crystal & space group & theory & remark & result \\
\hline
monoclinic SiSnBi & #10 & ML-r²SCAN & - & estimated bandgap 0.00 eV \\
rhombohedral NiS(112̄0)/orthorhombic Cs₂P₃(001) junction & - & ML-r²SCAN+rVV10 & this method failed a lab check & work of separation W_sep 0.56 J/m^2 \\